Predictions of a model fitted to DFT.

Calculations on a (11-21)-oriented ScAgSn surface (space group P-62m) with an ML model of the study of adsorption in HSE06+D4 (starting from r2SCAN's structures) yield a H adsorption energy (HSE06+D4) of -0.87 eV.
Calculations on the (101) surface of Ba(OH)Cl (space group Pnma) (from the bulk band edges) with ML-r2SCAN+rVV10 yield an E_vac − E_VBM of 6.53 eV.
Calculations on hexagonal WSe₂(0001) covered by cubic CaSe(100), coincidence cell 2 with ML-r2SCAN+rVV10 with HSE06 band edges yield a valence-band offset (CaSe minus WSe₂) of -0.02 eV.
With ML-r2SCAN+rVV10 with HSE06 band edges, we obtain for the Sr(111)/spinel-type ZnAl₂O₄(001) interface a Φ_Bn of 1.12 eV.
Calculations on Be₁₉CrO₂₀ (space group R-3m) with ML-r2SCAN+U yield an E_form of -2.94 eV atom⁻¹.
With ML-r2SCAN+U and HSE06, we obtain for Cu₂NiF₈ (space group Pm) a low-frequency dielectric constant of 6.45.
With ML-r2SCAN+rVV10, we obtain for Sc₆CuSi₂SbSe₄ (space group I-4m2) a plasma frequency of 2.14 eV.
Calculations on Hg₆Zn(SH)S₆Cl (space group Pm) with ML-HSE yield a predicted bandgap of 1.42 eV.